These calculated values have been blurred a little, so none is exact

approximate HSE06 predicts that C on the O site in quartz (SiO2) [P3221] has a -1/-2 charge-state transition energy above the VBM of 5.13 eV.

approximate HSE06 predicts that Li substituting for Ga next to a S atom occupying an O site in β-Ga2O3 has a E(0/-2) − E_VBM of 2.6 eV.

approximate HSE06 predicts that an extra, interstitial Li atom beside a S atom occupying an O site in m-HfO2 (remark: S_O–Li_i(+5) may not be converged; a level of S_O–Li_i may be missing) has a transition level above valence band (+5/+3) of 1.72 eV.

approximate HSE06 predicts that Mg substituting for Si and a vacancy left by a missing N atom side by side in β-Si3N4 has a transition level above valence band (+1/-1) of 1.46 eV.

approximate HSE06 gives N on O's site in InGaZnO4 [P2/m] (an ordered alloy) (remark: N_O(+4) may not be converged) a ε(+4/0) referenced to the valence band edge of 1.36 eV.